Compound	Method	Remark	Result
amorphous As10Ge13Te77	ML-r²SCAN+D3	a learned potential made the glass	estimated gap without tail states 0.94 eV
melt-quenched amorphous 39.1Al₂O₃-43.8SiO₂-17.2Sc₂O₃ (mol%)	ML-DFT-r2SCAN	a learned potential made the glass	estimated gap with tail states 4.28 eV
melt-quenched amorphous Ga₃₂Ge₁₂Te₄₂S₁₄	ML-DFT-HSE06	a learned potential made the glass	estimated gap without tail states 1.80 eV
melt-quenched amorphous Si₀.₇₁Y₀.₂₉O₀.₉₂₈N₀.₆₁₈	ML-DFT-HSE06	a learned potential made the glass	estimated gap with tail states 4.44 eV